Estimated by a model fitted to DFT

ML-estimated r2SCAN+rVV10 run on Fm-3m Cu(111) on R-3c GaBO3(10-11) (remark: this method failed a lab check: work of separation) finished: work of separation = 0.97 J/m^2
ML-estimated r2SCAN+rVV10 run on YPt2(111) on HoTl(111) finished: work of separation = 3.55 J/m^2
ML-estimated r2SCAN+rVV10 run on Rh(110) on TlF(001) (remark: this method failed a lab check: work of separation) finished: work of separation = 1.1 J/m^2
ML-estimated r2SCAN+rVV10 run on Sr2Nb5O9(001) on ZnGeAs2(100) (remark: this method failed a lab check: work of separation) finished: work of separation = 1.35 J/m^2
ML-estimated r2SCAN+rVV10 run on P6/mmm MgB2(0001) on Pnma FeB(110) finished: work of separation = 4.32 J/m^2
ML-estimated r2SCAN+rVV10 run on Ge3N4(10-10) on Rb2Se(110) finished: work of separation = 1.77 J/m^2
ML-estimated r2SCAN+rVV10 run on Ca3WO6(010) on LaTaO4(001) finished: work of separation = 1.91 J/m^2
ML-estimated r2SCAN+rVV10 run on NbAu2(10-10) on NiMnSb(110) finished: work of separation = 3.18 J/m^2
ML-estimated r2SCAN+rVV10 run on Co2B(110) on ThN(100) finished: work of separation = 3.53 J/m^2
ML-estimated r2SCAN+rVV10 run on ScPt3(100) on AlB2-type YSi2(10-10) finished: work of separation = 5.08 J/m^2
ML-estimated r2SCAN+rVV10 run on Cu3Sn(100) on Er(10-10) finished: work of separation = 2.77 J/m^2
ML-estimated r2SCAN+rVV10 run on AgTaF6(001) on BaNiO3(11-20) finished: work of separation = 1 J/m^2
ML-estimated r2SCAN+rVV10 run on FePt(100) on HfRu(110) finished: work of separation = 4.53 J/m^2
ML-estimated r2SCAN+rVV10 run on WC(10-11) on Au(110) finished: work of separation = 3.16 J/m^2
ML-estimated r2SCAN+rVV10 run on Cr3Si(111) on NaO(0001) (remark: this method failed a lab check: work of separation) finished: work of separation = 2.48 J/m^2
ML-estimated r2SCAN+rVV10 run on TmTl(100) on HfO2(010) (Pbca) (remark: this method failed a lab check: work of separation) finished: work of separation = 3.03 J/m^2
ML-estimated r2SCAN+rVV10 run on ErAs(100) on MoC(10-10) finished: work of separation = 2.32 J/m^2
ML-estimated r2SCAN+rVV10 run on interface between Y(0001) and FeB-structured TiSi(110) (remark: this method has passed no lab check, and failed one on pairs that react) finished: work of separation = 2.58 J/m^2
ML-estimated r2SCAN+rVV10 run on Nb3Ge(100) on TiSi2(010) (Cmcm) finished: work of separation = 4.01 J/m^2
ML-estimated r2SCAN+rVV10 run on TbMg(100) on YPt2(111) finished: work of separation = 3.44 J/m^2
ML-estimated r2SCAN+rVV10 run on Cmce LaOS(201) on F-43m GaSb(100) finished: work of separation = 0.99 J/m^2
ML-estimated r2SCAN+rVV10 run on TaTe2(20-1) on Ir(100) finished: work of separation = 1.84 J/m^2
ML-estimated r2SCAN+rVV10 run on TiS2(0001) on ZrSiO4(100) finished: work of separation = 0.32 J/m^2
ML-estimated r2SCAN+rVV10 run on MgAu(110) on V3Si(110) finished: work of separation = 2.97 J/m^2